Estimates, from a fitted model

# ML-estimated thermal conductivity [W/m·K]
Zr0.4Ti0.6CoSb 13.0
Sn0.98Pb0.02Si15 26.4
CoPTe3 2.49
SrTi2PbO7 (Pbcm) 1.34
PtBr2 3.78
AgSbO2 1.34
Sm2Zn2Ge2Se2O13 1.69
Co3NiF8 4.16
ErSiCl7 1.08
Sr2Co12P7 3.48
MgSi2 15.0
CdS0.85Te0.15 3.44
MgTiNi 13.7
HfCoAs 6.3
InAs0.51Sb0.49 8.4
Ba2NdIrO6 2.21